Surrogate-model predictions for possibly hypothetical materials (not calculations)

When Na22Ge4S9 [P1] is calculated with ML-HSE, the ε_∞ is 4.64.

We ran ML-r²SCAN on the magnesium beryllium tin phosphide Mg15Be2Sn17P34 [P1, triclinic] and found that its ion-clamped dielectric constant (r²SCAN) is 8.4.

When the cesium magnesium copper oxide Cs8Mg3CuO8 [I-42d, tetragonal] is calculated with ML-r²SCAN, the ion-clamped dielectric constant (r²SCAN) is 3.62.

When O7 Rb2 Se2 [P-1, triclinic] is calculated with ML-HSE, the ε_∞ is 2.37.

When the copper gallium rhodium sulfide CuGa2RhS5 [Pc, monoclinic] is calculated with ML-r²SCAN, the ion-clamped dielectric constant (r²SCAN) is 9.0.

We ran ML-r2SCAN and HSE06 on copper(II) diphosphate [C2/m, monoclinic] and found that its ε_∞ is 3.12.

When ZnF2 [P42/mnm] is calculated with ML-r2SCAN+U and HSE06, the ε_∞ is 2.27.

We ran ML-HSE06, on the structure from r2SCAN on the yttrium tungsten oxide YWO3 [Pnma, orthorhombic] and found that its ε_∞ is 5.62.

When the calcium silver sulfide CaAg2S2 [R-3, rhombohedral] is calculated with ML-HSE, the ε_∞ is 5.97.

When C3H6N4O [P2/c] is calculated with ML-r²SCAN, the ε_∞ is 2.62.

When ordered Mg0.8Zn0.2O [I4/m, tetragonal] is calculated with ML-HSE, the ε_∞ is 3.21.

When strontium phosphinate [Ccce, orthorhombic] is calculated with ML-r2SCAN and r2SCAN+rVV10, the ε_∞ is 2.57.

When YbSBr [R-3m] is calculated with ML-r2SCAN+rVV10 and HSE06, the ε_∞ is 4.39.

We ran ML-r2SCAN+U and HSE06 on Ba1 Co1 Li2 O8 V2 [P-3, trigonal] and found that its ε_∞ is 3.70.

We ran ML-r2SCAN and r2SCAN+rVV10 on the barium zirconium sulfide Ba5Zr4S13 [I4/mmm, tetragonal] and found that its ε_∞ is 7.61.

When the manganese iron copper sulfide Mn2FeCu4S8 [Cc, monoclinic] is calculated with ML-r²SCAN, the ion-clamped dielectric constant (r²SCAN) is 13.7.